- a-Y0.6Be0.4O1.3/4H-SiC heterojunction: ML-r2SCAN with hybrid band edges (remark: a learned potential made the glass; this method failed a lab check) electron barrier 0.62 eV
- a-Sc0.7Ba0.3O0.82N0.35/GaN heterojunction: ML-r2SCAN with hybrid band edges (remark: a learned potential made the glass; this method failed a lab check) electron barrier 1.08 eV
- a-Si0.6Zr0.4O2/1L MoSe2 heterojunction: ML-r2SCAN with hybrid band edges (remark: a learned potential made the glass; this method failed a lab check) electron barrier 1.93 eV
- amorphous GaYO3 on Ga2AsP: ML-r2SCAN with hybrid band edges (remark: a learned potential made the glass; this method failed a lab check) electron barrier 0.65 eV